Machine-learning estimates, not calculations

| Compound | System | Functional | Result |
|---|---|---|---|
| 4H-SiC | Co_Si–V_Si complex in the +2 charge state | ML-estimated r2SCAN | hopping barrier for long-range diffusion 4.86 eV |
| polar orthorhombic HfO2 | W on the Hf sublattice next to the Se-on-O substitution | estimated HSE06 | binding energy, neutral complex from neutral partners 0.72 eV |